Machine-learning estimates, not calculations

Calculations on MgV2O6 (10-1)/MgTiO3 (0001) with ML-predicted r2SCAN+rVV10 yield a separation work of 0.71 J/m².
Calculations on HoTl (111)/SiS2 (100) with ML-predicted r2SCAN+rVV10 (remark: this method failed a lab check: work of separation) yield a separation work of 1.84 J/m².
Calculations on trigonal La2O3 (0001)/CaGeN2 (110) with ML-predicted r2SCAN+rVV10 yield a separation work of 1.41 J/m².
Calculations on Pm-3m YbIn(110) on P-3m1 TiS2(0001) with ML-predicted r2SCAN+rVV10 (remark: this method failed a lab check: work of separation) yield a separation work of 1.91 J/m².
Calculations on CuS (0001)/LaSeF (0001) with ML-predicted r2SCAN+rVV10 (remark: this method failed a lab check: work of separation) yield a separation work of 0.88 J/m².
Calculations on Cu2SnTe3 (010)/Ti2C (110) with ML-predicted r2SCAN+rVV10 yield a separation work of 3.17 J/m².
Calculations on Pm (0001)/rhombohedral Ga2O3 (01-12) with ML-predicted r2SCAN+rVV10 (remark: this method failed a lab check: work of separation) yield a separation work of 2.4 J/m².
With ML-predicted r2SCAN+rVV10, we obtain for Ag (111)/CsAuCl3 (112) (remark: this method failed a lab check: work of separation) a separation work of 0.8 J/m².
With ML-predicted r2SCAN+rVV10, we obtain for Nb3Si2 (111)/TbMg (100) a separation work of 2.92 J/m².
Calculations on P6/mmm ZrB2(0001) on Fm-3m Rb2Se(111) with ML-predicted r2SCAN+rVV10 (remark: this method failed a lab check: work of separation) yield a separation work of 0.43 J/m².
With ML-predicted r2SCAN+rVV10, we obtain for LaRh (001)/Ag3Sn (001) a separation work of 1.94 J/m².
Calculations on Pnma NiSi(001) on P-62m Pd2Si(10-10) with ML-predicted r2SCAN+rVV10 yield a separation work of 3.11 J/m².